Approximate values from a learned model (not simulated directly):

Calculations on Pmmn Cu3Sn(100) on top of I41/amd ZrSiO4(100) with ML-r²SCAN+rVV10 yield an interface dipole of 0.11 eV.
With ML-r²SCAN+rVV10, we obtain for P6222 NbGe2(10-11) on Pm-3m SrTiO3(110) an interface dipole of 0.41 eV.
Calculations on Pm-3m ZrRu(100) on R-3 CaPdF6(01-12) with ML-r²SCAN+rVV10 yield an interface dipole of -2.69 eV.
Calculations on Fm-3m RbI(110) on top of Pm-3m CsCl(110) with ML-r²SCAN+rVV10 yield an interface dipole of 0.42 eV.
With ML-r²SCAN+rVV10, we obtain for I41md NbAs(001) on Fm-3m LiI(100) an interface dipole of 1.30 eV.
Calculations on F-43m InAs(100) on top of P4/nmm AcOCl(001) with ML-r²SCAN+rVV10 yield an interface dipole of 0.18 eV.
With ML-r²SCAN+rVV10, we obtain for P4/nmm HfSiS(001) on top of P42/mnm GeO2(110) an interface dipole of -0.68 eV.
With ML-r²SCAN+rVV10, we obtain for P4/nmm LaOF(001) on top of Pm-3m CsHgF3(100) an interface dipole of 1.37 eV.
Calculations on Fm-3m Rh(100) on P42/mnm MgTa2O6(100) with ML-r²SCAN+rVV10 yield an interface dipole of -0.48 eV.
With ML-r²SCAN+rVV10, we obtain for Fm-3m NiSi2(111) on top of Fddd RuAl2(001) an interface dipole of 0.27 eV.
Calculations on P63mc CdSe(11-20) on top of P6222 CrSi2(10-10) with ML-r²SCAN+rVV10 yield an interface dipole of 1.09 eV.
Calculations on R-3m Sb(0001) on top of R-3m RbDyS2(0001) with ML-r²SCAN+rVV10 yield an interface dipole of 2.52 eV.
Calculations on I4/mmm Ca4Sb2O(001) on top of Fd-3m C(111), coincidence cell 4 with ML-r²SCAN+rVV10 yield an interface dipole of -2.44 eV.
With ML-r²SCAN+rVV10, we obtain for Fm-3m BaS(100) on top of R-3c AlF3(10-14) an interface dipole of -2.45 eV.
With ML-r²SCAN+rVV10, we obtain for I4/mmm Na4OI2(001) on top of P4/nmm SnO(001) an interface dipole of -0.18 eV.
With ML-r²SCAN+rVV10, we obtain for P2/c ZnWO4(010) on top of P42/nmc ZrO2(100), coincidence cell 2 an interface dipole of 0.56 eV.
With ML-r²SCAN+rVV10, we obtain for Fm-3m TiC(100) on Cmcm Ca3VN3(010) an interface dipole of 2.55 eV.
With ML-r²SCAN+rVV10, we obtain for Ia-3 Sc2O3(100) on top of Fm-3m CaF2(110) an interface dipole of 0.76 eV.
Calculations on P63mc AlN(11-20) on top of R-3m KPrTe2(10-11) with ML-r²SCAN+rVV10 yield an interface dipole of 0.51 eV.
Calculations on P-4m2 AlGaAs2(001) [zincblende (100)] on top of P63/mmc CuAlO2(10-10) with ML-r²SCAN+rVV10 yield an interface dipole of 0.75 eV.
Calculations on Fm-3m CdF2(111) on top of P213 FeSi(110) with ML-r²SCAN+rVV10 yield an interface dipole of -0.50 eV.
Calculations on P63/mmc TaS2(0001) on top of P3121 BaZnO2(10-10) with ML-r²SCAN+rVV10 yield an interface dipole of 1.75 eV.
With ML-r²SCAN+rVV10, we obtain for P21/c XeF3(010) on top of P3221 SiO2(01-11) an interface dipole of -0.97 eV.
Calculations on Im-3m Na(110) on top of F-43m ZnS(110) with ML-r²SCAN+rVV10 yield an interface dipole of -1.58 eV.
Calculations on Fm-3m LaS(100) on Pn-3m Cu2O(111) with ML-r²SCAN+rVV10 yield an interface dipole of -2.13 eV.
Calculations on Fm-3m Li2Se(111) on top of F-43m ErNiSb(110) with ML-r²SCAN+rVV10 yield an interface dipole of -1.63 eV.
With ML-r²SCAN+rVV10, we obtain for Fm-3m SrS(100) on top of F-43m ZnSe(110) an interface dipole of -1.49 eV.
Calculations on P4/nmm ThOTe(001) on top of P-4m2 AlInP2(100) [zincblende (110)] with ML-r²SCAN+rVV10 yield an interface dipole of -0.30 eV.
Calculations on Fm-3m BaO(100) on Pmc21 InGaN2(010) [wurtzite (10-10)] with ML-r²SCAN+rVV10 yield an interface dipole of -2.73 eV.
Calculations on Ia-3 Sc2O3(100) on top of Cmce Bi2TeO6(010) with ML-r²SCAN+rVV10 yield an interface dipole of -1.26 eV.
With ML-r²SCAN+rVV10, we obtain for R-3m RbTbSe2(11-20) on top of Pnma LaFeO3(001), coincidence cell 2 an interface dipole of -0.12 eV.
With ML-r²SCAN+rVV10, we obtain for P-62m NaO(10-10) on top of Fm-3m CaF2(110) an interface dipole of -0.08 eV.